Estimates for ideal, clean interfaces

[ML-r2SCAN+rVV10] Pm-3m RuAl(111) on Fm-3m Pd(100): ideal work of separation = 4.44 J/m2
[ML-r2SCAN+rVV10] Cr (110)–MnP-type NiSi (011) interface (remark: this method has passed no lab check, and failed one on pairs that react): ideal work of separation = 3.79 J/m2
[ML-r2SCAN+rVV10] P-62m Pd2Si(10-10) on R-3m Ge4As2Te7(0001) (remark: this method failed a lab check: work of separation): ideal work of separation = 1.13 J/m2
[ML-r2SCAN+rVV10] Tm (0001) on a NiSb2 (010) substrate: ideal work of separation = 2.84 J/m2
[ML-r2SCAN+rVV10] Ta3B2 (100) on an Al (100) substrate: ideal work of separation = 4.09 J/m2
[ML-r2SCAN+rVV10] Pt2Si (100) on a Mo2B (001) substrate: ideal work of separation = 4.43 J/m2
[ML-r2SCAN+rVV10] Pd (111)–rock salt-type NaCl (001) interface (remark: this method failed a lab check: a work of adhesion's change between two substrates): ideal work of separation = 0.59 J/m2
[ML-r2SCAN+rVV10] YbHg (110) on a Nb3Al2C (110) substrate: ideal work of separation = 2.38 J/m2
[ML-r2SCAN+rVV10] Ga(010) on CaMoO4(112) (scheelite structure) (remark: this method failed a lab check: a work of adhesion's change between two substrates): ideal work of separation = 0.62 J/m2
[ML-r2SCAN+rVV10] Pd (001)–B-terminated aluminium diboride-type YB2 (0001) interface (remark: this method has passed no lab check, and failed one on pairs that react): ideal work of separation = 5.12 J/m2
[ML-r2SCAN+rVV10] P4/mmm TiAl(101) on Pnma TiSi(110): ideal work of separation = 3.05 J/m2
[ML-r2SCAN+rVV10] Fe (100) on a TaSe3 (001) substrate: ideal work of separation = 1.94 J/m2